Predictions of a model fitted to DFT for materials that may not exist

ML-r²SCAN+D3 run on a-Se-Sb (27 at.% Sb, balance Se) (remark: a learned potential made the glass) finished: formation energy = -0.1 eV atom⁻¹
ML-r2SCAN meta-GGA run on AgAlSeS [Cc] (remark: without LO-TO splitting) finished: highest-frequency Γ mode without LO–TO splitting = 430 cm^-1
ML-r²SCAN+rVV10 run on rhombohedral LaBiTe3 [No. 160] finished: K0 = 29 GPa
ML-r²SCAN+rVV10 run on CCl3F [Pnma], (031) surface finished: IP = 7.8 eV
ML-HSE06 + spin-orbit coupling run on GaAs/In0.375Al0.625As0.9375P0.0625 on In0.9375Al0.0625As(001) (remark: this method failed a lab check) finished: conduction band step from GaAs to In0.375Al0.625As0.9375P0.0625 = 0.6 eV
ML-r²SCAN+rVV10 with HSE06 band edges run on antifluorite Na2O(110) grown on delafossite CuCrO2(1-102) finished: valence band step from CuCrO2 to Na2O = -1.3 eV
ML-r²SCAN+rVV10 with HSE06 band edges run on chalcopyrite MgGeP2(100) grown on rhombohedral GeSb2Te4(0001) finished: valence band step from GeSb2Te4 to MgGeP2 = -0.7 eV
ML-r2SCAN meta-GGA run on tetragonal MgGd6 [No. 139] finished: estimated energy gap = 0.0 eV
ML-r2SCAN meta-GGA run on NbNi on amorphous ZrO2 (remark: a learned potential made the glass; this method failed a lab check) finished: effective work function = 4.0 eV
ML-r2SCAN meta-GGA run on rhombohedral CsHf2ZrC2O2 [No. 166] finished: shear modulus = 93 GPa
ML-r2SCAN meta-GGA run on tetragonal Sc2TiPtO6 [No. 139] finished: formation enthalpy = -2.8 eV atom⁻¹
ML-HSE06 + spin-orbit coupling run on In0.6875Ga0.3125As/Si0.1875Ge0.8125 on InP(110) (remark: this method failed a lab check) finished: conduction band step from In0.6875Ga0.3125As to Si0.1875Ge0.8125 = 0.1 eV
ML-r2SCAN meta-GGA run on monoclinic YAlO3 (0 0 1) [No. 15], from the bulk band edges finished: IP = 6.6 eV
ML-r2SCAN meta-GGA run on hexagonal MgAl2 (10-11) [No. 194] finished: electron work function = 3.9 eV
ML-r2SCAN meta-GGA run on monoclinic Ca2HoVO6 [No. 14], at a temperature of 300 K finished: isotopically pure lattice thermal conductivity = 2.5 W/(m K)
ML-HSE06 hybrid DFT run on rhombohedral ordered BaS0.5Se0.5 [No. 166] finished: estimated energy gap = 2.9 eV
ML-HSE06 hybrid DFT run on triclinic Nb4MoO13 [No. 1] finished: estimated energy gap = 3.2 eV
ML-r2SCAN meta-GGA run on tetragonal V3CuGe2O10 [No. 141] finished: effective mass of holes = 9 m_e
an ML model of the study of adsorption in HSE06 (starting from r²SCAN+rVV10's structures) run on cubic Ba3CdTe4 (1 0 0) [No. 215] finished: energy of oxygen adsorption with the Heyd–Scuseria–Ernzerhof (HSE06) functional = 1.4 eV
ML-r²SCAN+U run on rhombohedral Sr3ScCrO6 [No. 167] finished: electron effective mass = 4 m_e
ML-r2SCAN meta-GGA run on monoclinic Sr3Ga3N5 (3 0 -2) [No. 15] finished: IP = 2.9 eV
ML-r2SCAN meta-GGA run on a-Ge29.7Al8.4O42.1N19.8 (remark: a learned potential made the glass) finished: formation energy = -1.8 eV atom⁻¹
ML-r2SCAN meta-GGA run on trigonal MgGeF6 [No. 149] finished: electron effective mass = 0.6 m_e
ML-r²SCAN+rVV10 run on a-Ta-Hf-Zr-O (cation ratio Ta:Hf:Zr = 61:28:11) (remark: a learned potential made the glass) finished: density ρ = 7.9 g/cc
ML-r2SCAN meta-GGA run on hexagonal KCoH3 (11-20) [No. 194] finished: S adsorption energy (r2SCAN) = -1.0 eV
ML-r2SCAN meta-GGA run on ZrPdAg [I4mm], (110) surface finished: S adsorption energy (r2SCAN) = -2.5 eV
ML-r²SCAN+rVV10 run on Ti2Ni3Ir3 [P4mm] finished: shear modulus = 133 GPa
an ML model of the study of a defect (r²SCAN, against HSE06's band edges) run on monoclinic SnNbO4 [No. 8], Zn interstitial (remark: further charges may be stable) finished: energy of formation of the defect with the Fermi energy at the gap centre, in the growth limit that favours it = 1.0 eV
ML-r²SCAN+rVV10 run on a-B-Si-Mg-O (cation ratio B:Si:Mg = 52:40:8) (remark: a learned potential made the glass) finished: density ρ = 2.1 g/cc
ML-HSE06 hybrid DFT run on CsAlIn2Te5 [P1] finished: estimated energy gap = 2.0 eV
ML-r2SCAN meta-GGA run on monoclinic Lu2P3N7 [No. 15], at a temperature of 300 K finished: isotopically pure lattice thermal conductivity = 6 W/(m K)
ML-r²SCAN+rVV10 run on monoclinic CsCrP2Se4S3 [No. 5] (remark: without LO-TO splitting) finished: highest-frequency Γ mode without LO–TO splitting = 571 cm^-1